Estimates, from a fitted model

ML-estimated formation enthalpy [eV/atom]
Au13U | -0.07
NpZn2 | -0.27
Co2ThSn | -0.45
Pu2Nb | -0.09
U0.42V2.58O6 | -2.71
U2GeH4O10 | -2.24
Pa3PBr18 | -1.29
AmGaS3 | -1.55
Np2O | -1.60
U3In5 | -0.23
PuBa5Se4S3 | -2.28
UTi2Al6 | -0.40
UMoS6 | -0.98
UAl2 | -0.31
ThB2 | -0.72
UGe4 | -0.30